Compound, Symmetry, Case, Method, Ionization energy [eV]
(2 1 0) Pb(N3)Br surface, "Pnma, orthorhombic", from the bulk band edges, ML-HSE06, 6.8
(1 0 0) indium germanate surface, "P2_1/c, monoclinic", from the bulk band edges, ML-HSE06, 9.4
(1 0 0) zinc gallate surface, "I-4, tetragonal", from the bulk band edges, ML-HSE06, 9.2
(1 0 0) NaLaTa2O7 surface, "Cmc2_1, orthorhombic", from the bulk band edges, ML-HSE06, 6.8
Ac2Zr3O9, P63/m, "(10-11) surface, from the bulk band edges", ML-HSE06, 6.9
(0001) CaZn(SiO3)2 surface, "R-3, rhombohedral", from the bulk band edges, ML-HSE06, 6.5
(0 1 0) BaGe2Se5 surface, "Pccn, orthorhombic", from the bulk band edges, ML-HSE06, 5.5
Ga2PbO4, Ama2, "(120) surface, from the bulk band edges", ML-HSE06, 7.5
Rb4CdH6, R-3c, "(01-12) surface, from the bulk band edges", ML-HSE06, 3.7
(1 0 3) cadmium tin phosphide surface, "I-42d, tetragonal", from the bulk band edges, ML-HSE06, 5.4
(2 1 1) AgYTiO4 surface, "Pbcm, orthorhombic", from the bulk band edges, ML-r2SCAN, 5.8
Ag4(SeO4)Te, P213, "(100) surface, from the bulk band edges", ML-HSE06, 6.8
(1 0 0) barium hexathiohypodiphosphate surface, "P2_1/c, monoclinic", from the bulk band edges, ML-r2SCAN, 5.8
(1 1 0) KLi3Pa4O12 surface, "Im-3, cubic", from the bulk band edges, ML-HSE06, 6.8
Cu2Ni7O9, P-1, "(023) surface, from the bulk band edges", ML-r2SCAN, 4.4
Y3ZnAlS7, P63, "(10-10) surface, from the bulk band edges", ML-HSE06, 6.4
(1 1 4) Mg4Te3Se surface, "P-4m2, tetragonal", from the bulk band edges, ML-HSE06, 6.4
(1 0 0) ZnAm2O4 surface, "Fd-3m, cubic", from the bulk band edges, ML-HSE06, 4.7
(0 1 0) Ag5MnO4 surface, "Pmn2_1, orthorhombic", from the bulk band edges, ML-r2SCAN+U, 5.6
ScTlO2, R-3m, "(01-12) surface, from the bulk band edges", ML-r2SCAN, 4.5
(11-20) Lu6SeO12 surface, "R-3, rhombohedral", from the bulk band edges, ML-HSE06, 5.3
(1 1 2) Al5As3Se3 surface, "Pmm2, orthorhombic", from the bulk band edges, ML-HSE06, 5.9
La3BeAlTe7, P63, "(10-10) surface, from the bulk band edges", ML-HSE06, 5.1
(0 1 0) MgSr3Se4 surface, "Amm2, orthorhombic", from the bulk band edges, ML-r2SCAN+rVV10, 4.7
HfTi3S8, P-1, "(010) surface, from the bulk band edges", ML-r2SCAN, 6.3
BaMo2O4, Fd-3m, "(100) surface, from the bulk band edges", ML-r2SCAN+U, 3.4
(0001) ferric chloride surface, "R-3, rhombohedral", from the bulk band edges, ML-HSE06, 8.6
(1 0 0) magnesium sulfide surface, "F-43m, cubic", from the bulk band edges, ML-r2SCAN, 6.3
Ca2Pt3O8, R-3m, "(02-21) surface, from the bulk band edges", ML-HSE06, 6.0
(1 0 2) CaPb3W4O16 surface, "P-4, tetragonal", from the bulk band edges, ML-r2SCAN, 7.0
(1 0 0) HgZn3Te4 surface, "Pmc2_1, orthorhombic", from the bulk band edges, ML-HSE06, 5.4
(10-10) K3SbO4 surface, "P6_3, hexagonal", from the bulk band edges, ML-HSE06, 5.1